Crystal  Symmetry  System  Method  Remark  Result
amorphous Si40La33Al27 oxide  -  -  ML-DFT-r2SCAN  a learned potential made the glass  energy of formation (E_form) -3.28 eV per atom
K3BiSc2Se6  C2/m  (310) surface  ML-r2SCAN+rVV10  -  γ_surf 0.45 J/m2